# Machine-learning estimates (not calculations)

According to ML-DFT-r2SCAN, largely disordered Al3Ru on a HfO2 substrate, with 4.5 interfacial O atoms per nm² (remark: a learned potential made the glass; this method failed a lab check) has a metal gate effective work function of 3.6 eV.
According to ML-DFT-r2SCAN, crystalline W3HfN4 on an Al2O3 substrate, with 4.5 interfacial O atoms per nm² (remark: a learned potential made the glass; this method failed a lab check) has a metal gate effective work function of 4.9 eV.
At the ML-DFT-r2SCAN level, W3Ta on a HfSiO4 substrate, with 2 interfacial O atoms per nm² (remark: a learned potential made the glass; this method failed a lab check) shows a metal gate effective work function of 4.3 eV.
According to ML-DFT-r2SCAN, Ta3Ag on a HfSiO4 substrate (remark: a learned potential made the glass; this method failed a lab check) has a metal gate effective work function of 4.1 eV.
At the ML-DFT-r2SCAN level, Be3W on a ZrO2 substrate (remark: a learned potential made the glass; this method failed a lab check) shows a metal gate effective work function of 3.8 eV.
At the ML-DFT-r2SCAN level, Cd3Ru on an Al2O3 substrate (remark: a learned potential made the glass; this method failed a lab check) shows a metal gate effective work function of 3.8 eV.
At the ML-DFT-r2SCAN level, GaHf on a ZrO2 substrate (remark: a learned potential made the glass; this method failed a lab check) shows a metal gate effective work function of 3.8 eV.
At the ML-DFT-r2SCAN level, crystalline ScTa on an Al2O3 substrate, with 7 interfacial O atoms per nm² (remark: a learned potential made the glass; this method failed a lab check) shows a metal gate effective work function of 3.2 eV.
At the ML-DFT-r2SCAN level, crystalline Nb3Al on a HfO2 substrate (remark: a learned potential made the glass; this method failed a lab check) shows a metal gate effective work function of 3.8 eV.
According to ML-DFT-r2SCAN, crystalline MoOs on a HfO2 substrate (remark: a learned potential made the glass; this method failed a lab check) has a metal gate effective work function of 4.3 eV.
At the ML-DFT-r2SCAN level, CuOs on a HfO2 substrate (remark: a learned potential made the glass; this method failed a lab check) shows a metal gate effective work function of 4.1 eV.
According to ML-DFT-r2SCAN, AuIr on a SiO2 substrate (remark: a learned potential made the glass; this method failed a lab check) has a metal gate effective work function of 4.8 eV.
At the ML-DFT-r2SCAN level, crystalline NbAlN2 on amorphous HfO2 (remark: a learned potential made the glass; this method failed a lab check) shows a metal gate effective work function of 3.9 eV.
At the ML-DFT-r2SCAN level, LaRh on amorphous HfO2 with 2 O/nm² between them (remark: a learned potential made the glass; this method failed a lab check) shows a metal gate effective work function of 3.5 eV.
At the ML-DFT-r2SCAN level, crystalline Ta3Al on an Al2O3 substrate, with 7 interfacial O atoms per nm² (remark: a learned potential made the glass; this method failed a lab check) shows a metal gate effective work function of 3.9 eV.
According to ML-DFT-r2SCAN, AgV on a HfSiO4 substrate (remark: a learned potential made the glass; this method failed a lab check) has a metal gate effective work function of 4.1 eV.
At the ML-DFT-r2SCAN level, Pt3Al on amorphous ZrO2 with 4.5 O/nm² between them (remark: a learned potential made the glass; this method failed a lab check) shows a metal gate effective work function of 5.3 eV.
At the ML-DFT-r2SCAN level, Au3Zr on an Al2O3 substrate (remark: a learned potential made the glass; this method failed a lab check) shows a metal gate effective work function of 4.3 eV.
According to ML-DFT-r2SCAN, largely disordered AgPb on amorphous HfO2 with 2 O/nm² between them (remark: a learned potential made the glass; this method failed a lab check) has a metal gate effective work function of 4.6 eV.
According to ML-DFT-r2SCAN, WMo on amorphous ZrO2 (remark: a learned potential made the glass; this method failed a lab check) has a metal gate effective work function of 4.0 eV.
According to ML-DFT-r2SCAN, MoSi3 on amorphous HfO2 (remark: a learned potential made the glass; this method failed a lab check) has a metal gate effective work function of 3.9 eV.
At the ML-DFT-r2SCAN level, W3In on a HfO2 substrate, with 2 interfacial O atoms per nm² (remark: a learned potential made the glass; this method failed a lab check) shows a metal gate effective work function of 4.3 eV.
At the ML-DFT-r2SCAN level, crystalline HfMoC2 on a SiO2 substrate (remark: a learned potential made the glass; this method failed a lab check) shows a metal gate effective work function of 3.9 eV.
At the ML-DFT-r2SCAN level, PtZn on a SiO2 substrate (remark: a learned potential made the glass; this method failed a lab check) shows a metal gate effective work function of 4.0 eV.
At the ML-DFT-r2SCAN level, Bi3Hf on amorphous Al2O3 (remark: a learned potential made the glass; this method failed a lab check) shows a metal gate effective work function of 4.1 eV.
At the ML-DFT-r2SCAN level, TlSr on an Al2O3 substrate (remark: a learned potential made the glass; this method failed a lab check) shows a metal gate effective work function of 3.3 eV.
At the ML-DFT-r2SCAN level, crystalline Ta3NbN4 on a HfO2 substrate, with 4.5 interfacial O atoms per nm² (remark: a learned potential made the glass; this method failed a lab check) shows a metal gate effective work function of 4.6 eV.
According to ML-DFT-r2SCAN, Y3Ba on amorphous HfO2 (remark: a learned potential made the glass; this method failed a lab check) has a metal gate effective work function of 3.2 eV.
At the ML-DFT-r2SCAN level, Cr3Ir on a HfSiO4 substrate (remark: a learned potential made the glass; this method failed a lab check) shows a metal gate effective work function of 4.4 eV.
According to ML-DFT-r2SCAN, MoTl on a SiO2 substrate (remark: a learned potential made the glass; this method failed a lab check) has a metal gate effective work function of 3.9 eV.
According to ML-DFT-r2SCAN, MoAu on a HfO2 substrate (remark: a learned potential made the glass; this method failed a lab check) has a metal gate effective work function of 4.4 eV.
According to ML-DFT-r2SCAN, crystalline Zr3Sc on a ZrO2 substrate, with 7 interfacial O atoms per nm² (remark: a learned potential made the glass; this method failed a lab check) has a metal gate effective work function of 3.5 eV.